formula & symmetry & method & remark & result \\
\hline
LaPdAgIn & R3m & ML-DFT-r2SCAN & - & phonon-limited resistivity at 300 K 37.2 μΩ cm \\
silicon-nitrogen-oxygen-hydrogen glass (72 at.% Si, 10 at.% N, 9 at.% O and 9 at.% H, 2.371 g/cc) & - & ML-r2SCAN+rVV10 & a learned potential made the glass & formation energy -0.34 eV/atom \\